These calculated values have been blurred a little, so none is exact

A complex of P incorporated on the Si sublattice and a C self-interstitial in 4H-silicon carbide (P6_3mc, #186) was studied in approximate HSE06, where its transition level below conduction band (+1/0) equals 1.26 eV.